## Na(110) bonded to ZnAl2O4(001)
ML-r2SCAN+rVV10 with HSE06 band edges results
n-type SBH: 1.25 eV

## AlGaAs2(001) (P-4m2) [zincblende (100)] deposited on BaSnO3(100) (Pm-3m)
ML-r2SCAN+rVV10 with HSE06 band edges results
valence band offset E_v(AlGaAs2) − E_v(BaSnO3): 2.11 eV

## Li2ZnSiGe2S6 (space group Pc, No. 7), 300 K
ML-r²SCAN results
lattice thermal conductivity without isotope scattering: 3.9 W/m·K

## film of Pt2Si on α-Ga2O3(0001)
ML-r2SCAN with HSE06 band edges results
remark: this method failed a lab check
n-type SBH: 0.91 eV

## LaAu3Zn (space group Pnma)
ML-r²SCAN results
shear modulus of elasticity: 20.6 GPa

## CoAl(110) bonded to Ta2O5(110)
ML-r2SCAN+rVV10 results
remark: this method failed a lab check
ideal work of separation: 1.21 J m⁻²

## LaYO2(O2) (space group P2_1/m, No. 11)
ML-r2SCAN0 results
remark: without LO-TO splitting
maximum zone-center phonon frequency (no LO-TO splitting): 958 cm^-1

## Zr5Ge3 on GaP(110)
ML-r2SCAN with HSE06 band edges results
remark: this method failed a lab check
n-type SBH: 1.08 eV

## Ba4MgHf2P6 (space group Fddd)
ML-r²SCAN results
hole effective mass m_h*: 0.88 mₑ

## amorphous 74.2SnO2-13.8Al2O3-8.2In2O3-3.8Ga2O3 (mol%)
ML-r2SCAN+rVV10 results
remark: a learned potential made the glass
formation energy per atom: -2.05 eV per atom

## Dy2Au2Ga (space group P4/mbm, No. 127), (100) slab
ML-r²SCAN results
γ_surf: 1.25 J m⁻²

## TiZnCuSiO6 (space group P-1)
ML-r²SCAN results
electron effective mass m*: 14.8 mₑ